A fitted model's guesses (not first-principles results):

We ran ML-r2SCAN and r2SCAN+rVV10 on TiSnO4 [Pnc2] and found that its static permittivity is 25.4.